# Output of a DFT surrogate for materials that may not exist (not simulated directly)

Tb3WO7 in Amm2 by ML-r²SCAN and HSE06 => maximum longitudinal piezoelectric voltage coefficient 26 mV m/N
Ac7 Br1 O29 P1 Sc7 Zn7 in #4 by ML-r2SCAN => maximum longitudinal piezoelectric voltage coefficient 29 mV m/N